Rough figures, taken from calculations and perturbed at random

{"compound": "zinc-blende ZnSe", "system": "interstitial N atom carrying total charge 0, unpaired electrons: 1", "method": "approximate HSE06", "migration barrier (in all three dimensions) [eV]": 1.55}
{"compound": "La2O3", "space_group": "P-3m1", "system": "mobile interstitial Sb in charge state +5, hexagonal", "method": "approximate r2SCAN", "migration energy (within the (0 0 1) plane) [eV]": 1.9}
{"compound": "SiC", "system": "Si-site P with an adjacent Si vacancy in the 0 charge state, 3C, unpaired electrons: 1", "method": "approximate r2SCAN", "migration enthalpy (in all three dimensions) [eV]": 4.23}
{"compound": "TiO2", "space_group": "P42/mnm", "system": "vacancy-mediated magnesium diffusion, rutile, on Ti's site, paired with a vacancy of Ti, charge -6", "method": "approximate r2SCAN", "remark": "1 of the search's elastic bands or relaxations gave no result, which could hide a lower path; The guest and the vacancy have formal charges of one sign, so they may repel, and be kept together only by the definition", "activation energy for migration (in all three dimensions) [eV]": 1.74}
{"compound": "GaN", "space_group": "P63mc", "system": "F_N + V_N complex [+3], wurtzite", "method": "approximate r2SCAN", "remark": "The guest and the vacancy have formal charges of one sign, so they may repel, and be kept together only by the definition", "kinetic barrier to long-range diffusion (within the (0 0 1) plane) [eV]": 3.29}
{"compound": "ZrO2", "space_group": "P21/c", "system": "migration of interstitial C, monoclinic, charge +4", "method": "approximate r2SCAN", "migration energy (along [0 0 1]) [eV]": 0.85}
{"compound": "Ni", "system": "Mg on Ni moving with a neighbouring V_Ni, fcc", "method": "approximate r2SCAN", "migration enthalpy (in all three dimensions) [eV]": 1.43}
{"compound": "LaAlO3", "system": "He on interstitial sites, q = 0, rhombohedral", "method": "approximate r2SCAN", "diffusion barrier (in all three dimensions) [eV]": 0.81}
{"compound": "Si2N2O", "space_group": "Cmc21", "system": "vacancy-mediated arsenic diffusion, orthorhombic, on N's site, paired with a vacancy of N, charge +1", "method": "approximate r2SCAN", "remark": "The program warned of excitonic_instability at the lowest form or on the highest hop, so an electronic state may not be the lowest; At the highest saddle the closed shell isn't the lowest electronic state", "energy barrier for diffusion (excluding formation) (along [0 0 1]) [eV]": 4.35}
{"compound": "ZrSiO4", "system": "Fe_i(0), zircon-type, unpaired electrons: 2", "method": "approximate r2SCAN", "energy barrier for diffusion (excluding formation) (along [0 0 1]) [eV]": 0.03}
{"compound": "BeO", "system": "+2 state of interstitial Pd atoms, wurtzite", "method": "approximate r2SCAN", "migration barrier (in all three dimensions) [eV]": 0.97}
{"compound": "monoclinic HfO2", "system": "In_int(+3)", "method": "approximate r2SCAN", "rate-limiting migration barrier (within the (-1 0 2) plane) [eV]": 2.17}